Calculated results with some random noise added

We ran approximate HSE06 on a vacancy of O next to interstitial H in hexagonal La2O3 (P-3m1) (remark: the atom fills the vacancy) and found that its distance of the +3/+1 level below the conduction band is 2.51 eV.
We ran approximate HSE06 on the nearest-neighbour configuration of a single Ca atom replacing Al and a single Ge atom replacing Al in wurtzite AlN and found that its +2/+1 ionization level above the VBM is 0.02 eV.
We ran approximate HSE06 on a complex of C on the As site and Zn at a Ga site in CuAu-I ordered InGaAs2 (an ordered alloy) and found that its binding energy (positive if they attract) (Fermi level at the conduction band's bottom) is 0.03 eV.
When Mg on Si's site next to interstitial Cu in α-quartz SiO2 is calculated with approximate HSE06 (remark: Mg_Si–Cu_i can rearrange into a lower defect; the host may rearrange around Mg_Si(0)), the fixed-charge binding energy (q = +2) is 1.68 eV.
We ran approximate HSE06 on a complex of substitutional C on the P sublattice and Cd substituting for In in zinc-blende InP (remark: C_P–Cd_In can rearrange into a lower defect) and found that its binding energy (positive if they attract) (C_P(-1) + Cd_In(-1) + h⁺ → C_P–Cd_In(-1)) is -0.38 eV.
When an interstitial H atom in the first coordination shell of N at a site normally held by O in HfO2 (Pca21) is calculated with approximate HSE06, the binding energy (positive if they attract) (N_O(+3) + H_i(+1) → N_O–H_i(+4)) is -0.4 eV.
When Si_Al + V_Al complex in charge state -2 in Al2O3 (corundum) is calculated with approximate r2SCAN, the rate-limiting migration barrier (within the (0 0 1) plane) is 2.86 eV.
We ran approximate HSE06 on P on the Si site next to Sb substituting for Si in c-Si and found that its binding energy (attraction positive) for P_Si(+1) + Sb_Si(+1) + e⁻ → P_Si–Sb_Si(+1) is -0.22 eV.